Predictions of a model fitted to DFT for known or invented materials.

tetragonal CaNdCoO4 (calcium neodymium cobalt oxide) (I4mm) by ML-r2SCAN+U and HSE06 -> static εr 16.7